Estimates, from a fitted model

For each compound: ML-estimated electron work function [eV]; ML-estimated thermal conductivity [W m⁻¹ K⁻¹]
Al2Ni (space group Fm-3m) = 4.66 110
BaGa6 = 3.68 18
La0.65Sr2.35Mn2O7 = 4.41 2.2
Ti0.8C0.2 = 3.86 12
V6Si2.5Pb2.5 (space group Ibam) = 4.46 3.9
Ba3CdS = 2.52 3.6
H2Te6 = 4.57 1.5
IrO6 = 6.32 4.1